Estimated by a model fitted to DFT

When Pbcn W2C(010) on Pm-3m YMg(110) is calculated with ML-predicted r²SCAN+rVV10, the ideal work of separation is 3.79 J/m2. When strontium (111) on top of strontium molybdate (112) is calculated with ML-predicted r²SCAN+rVV10 (remark: this method failed a lab check: a work of adhesion's change between two substrates), the ideal work of separation is 0.91 J/m2. We ran ML-predicted r²SCAN+rVV10 on a copper(II) sulfide (0001)/tungsten trioxide (001) junction (remark: this method failed a lab check: work of separation) and found that its ideal work of separation is 0.71 J/m2. We ran ML-predicted r²SCAN+rVV10 on a B$_{13}$C$_{2}$ (01$\bar{1}$2)/Al$_{6}$Ge$_{5}$ (10$\bar{1}$1) junction (remark: this method failed a lab check: work of separation) and found that its ideal work of separation is 3 J/m2.